These calculated values have been blurred a little, so none is exact

{"formula": "4H-SiC", "sg": "P63mc", "case": "complex of chlorine substituting for carbon and substitutional phosphorus on the carbon sublattice", "xc": "approximate HSE06", "binding energy (Fermi level at the conduction band's bottom) [eV]": -0.04}